Machine-learning estimates for real and hypothetical materials (not calculations).

At the ML-r2SCAN level, SrPt(BO3)2 [R-3] (at 300 K) shows a phonon thermal conductivity of the isotopically pure crystal of 11 W m⁻¹ K⁻¹.
According to ML-r2SCAN, Al2 Ba3 Ge4 O14 [P321] (at 300 K) has a phonon thermal conductivity of the isotopically pure crystal of 4 W m⁻¹ K⁻¹.
At the ML-r2SCAN+U level, Fe1 O3 Sc1 [P-1] (at 300 K) shows a phonon thermal conductivity of the isotopically pure crystal of 9 W m⁻¹ K⁻¹.
At the ML-r2SCAN level, In2 O6 Ti1 Zn1 [Pmmn] shows an average LTC at 300 K excluding isotope scattering, from r2SCAN Boltzmann transport calculations of 5 W m⁻¹ K⁻¹.
According to ML-r2SCAN, B2 C2 Mg1 [Pnnm] has an average LTC at 300 K excluding isotope scattering, from r2SCAN Boltzmann transport calculations of 52 W m⁻¹ K⁻¹.
According to ML-r2SCAN+U+rVV10, Ge1 Mn1 O4 [C2/m] (at 300 K) has a phonon thermal conductivity of the isotopically pure crystal of 56 W m⁻¹ K⁻¹.
At the ML-r2SCAN+rVV10 level, Hg1 S4 Y2 [P-4] shows an average LTC at 300 K excluding isotope scattering, from r2SCAN Boltzmann transport calculations of 1.2 W m⁻¹ K⁻¹.
According to ML-r2SCAN, Ra1 S1 [R3m] (at 300 K) has a phonon thermal conductivity of the isotopically pure crystal of 4 W m⁻¹ K⁻¹.
According to ML-r2SCAN+rVV10, Au1 Ir1 S2 [C2/c] has an average LTC at 300 K excluding isotope scattering, from r2SCAN Boltzmann transport calculations of 20 W m⁻¹ K⁻¹.
At the ML-r2SCAN level, MgLa2O4 [Fd-3m] (at 300 K) shows a phonon thermal conductivity of the isotopically pure crystal of 5 W m⁻¹ K⁻¹.
According to ML-r2SCAN+rVV10, Cs3 Nb1 P1 Rb3 S8 [Pnma] (at 300 K) has a phonon thermal conductivity of the isotopically pure crystal of 0.3 W m⁻¹ K⁻¹.
At the ML-r2SCAN level, Ag1 F6 Ir1 Sr1 [P-31c] (at 300 K) shows a phonon thermal conductivity of the isotopically pure crystal of 1.0 W m⁻¹ K⁻¹.